Estimates for ideal, clean interfaces

Calculations on the Pm-3m HfRu (110)/P6₃/mmc samarium (0001) interface with ML-estimated r²SCAN+rVV10 yield a work of separation of 3.14 J/m². Calculations on Pa-3 FeS2(100) on P-4m2 Ga2AsP(001) [zincblende (100)] with ML-estimated r²SCAN+rVV10 yield a work of separation of 1.25 J/m². Calculations on P63/mmc Tm(10-10) on I4/mmm Ba4Sb2O(001) with ML-estimated r²SCAN+rVV10 (remark: this method failed a lab check: work of separation) yield a work of separation of 1.1 J/m². Calculations on the F-43m gallium arsenide (110)/R-3m KDyS₂ (10-14) interface with ML-estimated r²SCAN+rVV10 yield a work of separation of 0.53 J/m². With ML-estimated r²SCAN+rVV10, we obtain for the Pm-3m LaZn (110)/P6₃/mmc MgMoN₂ (0001) interface (remark: this method failed a lab check: work of separation) a work of separation of 2.45 J/m². Calculations on the Fm-3m aluminum (100)/P4/mmm CoPt (001) interface with ML-estimated r²SCAN+rVV10 yield a work of separation of 5.04 J/m². Calculations on Fm-3m Pd(111) on P63/mcm Hf5Al3N(0001) with ML-estimated r²SCAN+rVV10 yield a work of separation of 4.79 J/m². With ML-estimated r²SCAN+rVV10, we obtain for the Pm-3m BaMoO₃ (111)/P-62m palladium silicide (11-21) interface a work of separation of 3.01 J/m². With ML-estimated r²SCAN+rVV10, we obtain for the Im-3m lithium (100)/I4/mcm ditungsten boride (001) interface a work of separation of 2.34 J/m². Calculations on the P6₃/mmc holmium (0001)/I4/mmm titanium hydride (101) interface with ML-estimated r²SCAN+rVV10 yield a work of separation of 2.42 J/m². Calculations on the I4/mmm zirconium dihydride (101)/Fm-3m copper (100) interface with ML-estimated r²SCAN+rVV10 yield a work of separation of 2.51 J/m². Calculations on the I4₁/amd lutetium orthovanadate (110)/P6₃mc indium nitride (10-10) interface with ML-estimated r²SCAN+rVV10 yield a work of separation of 0.98 J/m². With ML-estimated r²SCAN+rVV10, we obtain for I41/a CaWO4(001) on I4/mmm Ba2SnO4(001) a work of separation of 0.48 J/m². With ML-estimated r²SCAN+rVV10, we obtain for Fm-3m Al(100) on I-42d ZnGeAs2(100) (remark: this method failed a lab check: work of separation) a work of separation of 1.29 J/m². Calculations on P63/mmc AuSn(10-10) on P-3m1 HfSe2(0001) with ML-estimated r²SCAN+rVV10 (remark: this method failed a lab check: work of separation) yield a work of separation of 0.42 J/m². Calculations on the BaO-terminated barium titanate (001) (cubic perovskite type)/lead (001) interface with ML-estimated r²SCAN+rVV10 (remark: this method failed a lab check: a work of adhesion's change between two substrates) yield a work of separation of 0.4 J/m².